La$_{2}$BN$_{3}$ (Cmcm), interstitial hydrogen, in the growth that favours it most
functional: ML-r2SCAN with HSE06 band edges
remark: further charges may be stable
defect formation energy E^f for a mid-gap Fermi level: 0.09 eV

CuZn2InS4 (I-42m), P on S's site
functional: an ML model of the study of a defect (r2SCAN, against HSE06's band edges)
remark: further charges may be stable
defect formation energy E$_{f}$ (E$_{F}$ at midgap, most favorable chemical potentials): 0.99 eV